Rough figures, taken from calculations and perturbed at random

1. quartz (silicon dioxide) (#154), Ga<sub>Si</sub>–Ge<sub>Si</sub> complex: approximate HSE06 hybrid DFT pair binding energy (Fermi energy at mid-gap, positive = bound) -0.05 eV
2. zincite (zinc(II) oxide), Ag<sub>Zn</sub>–Cl<sub>O</sub> complex: approximate HSE06 hybrid DFT (+/0) charge transition level above the VBM 0.88 eV
3. zinc-blende ZnS (#216), Al interstitial migration, 3+ charge state: approximate r2SCAN meta-GGA (remark: In r2SCAN a form with the displaced host atom further from the guest, or the host further rearranged, lies up to 0.3 eV below the lowest compact form) 3D migration barrier 2.15 eV
4. monoclinic zirconium dioxide, Si<sub>Zr</sub>–Si<sub>Zr</sub> complex: approximate HSE06 hybrid DFT (+/0) charge transition level above the VBM 0.46 eV
5. diamond cubic silicon, N<sub>Si</sub>–V<sub>Si</sub> complex: approximate HSE06 hybrid DFT pair binding energy ((N<sub>Si</sub>–V<sub>Si</sub>)<sup>-</sup> formed from N<sub>Si</sub><sup>0</sup> + V<sub>Si</sub><sup>-</sup>, positive = bound) 2.5 eV
6. IGZO (InGaZnO<sub>4</sub>) (#10), Hf<sub>In</sub>–O<sub>i</sub> complex, modeled as an ordered alloy: approximate HSE06 hybrid DFT pair binding energy (neutral pair from neutral constituents, positive = bound) 0.65 eV
7. θ-aluminum oxide, F<sub>O</sub>–V<sub>O</sub> complex: approximate HSE06 hybrid DFT pair binding energy (Fermi energy at the valence band edge, positive = bound) -0.49 eV
8. HfZrO4 (Pc), La on Hf's site next to Mg on Hf's site, an ordered alloy: approximate HSE06 hybrid DFT (0/−) charge transition level above the VBM 0.77 eV
9. SiC (F-43m), Cl migration by the interstitial mechanism, 3C, charge -1: approximate r2SCAN meta-GGA (remark: At the lowest form or the saddle a carrier is only weakly bound, and spreads over much of the supercell) 3D migration barrier 1.1 eV
10. monoclinic HfO2 (P21/c), La on Hf's site next to interstitial Li: approximate HSE06 hybrid DFT (remark: some electrons of La_Hf–Li_i(-1) may be the host's own) (0/−) charge transition level above the VBM 5.59 eV
11. β-gallium(III) oxide (#12), N<sub>O</sub>–Si<sub>Ga</sub> complex: approximate HSE06 hybrid DFT (remark: the host may rearrange around N_O–Si_Ga(+6); N_O–Si_Ga(+6) may not be converged; N_O–Si_Ga(+5) is lower with its parts further apart; N_O–Si_Ga(+5) has rearranged away from the named sites; the host may rearrange around N_O–Si_Ga(+5); N_O–Si_Ga(+5) may not be converged) (6+/5+) charge transition level above the VBM 0.75 eV
12. boron nitride (BN) (#216), H<sub>i</sub> center: approximate HSE06 hybrid DFT (+/0) charge transition level above the VBM 4.16 eV
13. rhombohedral LAO (#167), Mg<sub>Al</sub>–V<sub>O</sub> complex: approximate HSE06 hybrid DFT pair binding energy (neutral pair from neutral constituents, positive = bound) 4.19 eV
14. diamond-cubic Ge (Fd-3m), B on Ge's site next to C on Ge's site: approximate HSE06 hybrid DFT pair binding energy (Fermi energy at the conduction band edge, positive = bound) -0.35 eV
15. zinc-blende GeSi (#216), B<sub>Ge</sub>–O<sub>i</sub> complex, modeled as an ordered alloy: approximate HSE06 hybrid DFT pair binding energy (neutral pair from neutral constituents, positive = bound) 0.94 eV
16. zinc-blende indium(III) phosphide (#216), P<sub>In</sub>–Zn<sub>In</sub> complex: approximate HSE06 hybrid DFT pair binding energy ((P<sub>In</sub>–Zn<sub>In</sub>)<sup>-</sup> formed from P<sub>In</sub><sup>0</sup> + Zn<sub>In</sub><sup>-</sup>, positive = bound) -0.52 eV
17. zinc-blende gallium(III) phosphide (#216), Zn<sub>Ga</sub>–V<sub>P</sub> complex: approximate HSE06 hybrid DFT (2+/0) charge transition level below the CBM 2.18 eV
18. β-Si3N4 (P63/m), Ge on Si's site next to a vacancy of Si: approximate HSE06 hybrid DFT (remark: Ge_Si–v_Si can rearrange into a lower defect; v_Si can rearrange into a lower defect) pair binding energy ((Ge<sub>Si</sub>–V<sub>Si</sub>)<sup>2-</sup> formed from Ge<sub>Si</sub><sup>0</sup> + V<sub>Si</sub><sup>2-</sup>, positive = bound) 0.84 eV
19. zinc-blende gallium(III) arsenide (#216), Zr interstitial migration, 2+ charge state, unpaired electrons: 2: approximate r2SCAN meta-GGA (remark: The search reached its limit of time before it had tried every likely hop, so a lower path is likelier than usual; If the spin changes on the way, to 0 unpaired electrons, the barrier in r2SCAN could be as low as 1.20 eV; If the spin changes on the way, to 0 unpaired electrons, the barrier in HSE06 could be as low as 1.32 eV) 3D migration barrier 1.96 eV
20. calcium fluoride (CaF<sub>2</sub>) (#225), La<sub>Ca</sub>–V<sub>Ca</sub> complex: approximate HSE06 hybrid DFT (0/−) charge transition level above the VBM 1.3 eV
21. wurtzite GaN (P63mc), C on N's site next to P on N's site: approximate HSE06 hybrid DFT (3+/+) charge transition level above the VBM -0.26 eV
22. wurtzite aluminum nitride (#186), B<sub>Al</sub>–Si<sub>Al</sub> complex: approximate HSE06 hybrid DFT pair binding energy (neutral pair from neutral constituents, positive = bound) 0.41 eV
23. Sc2O3 (Ia-3), Ag migration by the interstitial mechanism, bixbyite, charge +1: approximate HSE06 hybrid DFT 3D migration barrier 1.15 eV
24. zinc-blende CdTe (F-43m), Na on Cd's site next to P on Te's site: approximate HSE06 hybrid DFT (remark: the host may rearrange around Na_Cd–P_Te(0); a lower state of Na_Cd–P_Te(0) may be missing) (0/−) charge transition level above the VBM 0.22 eV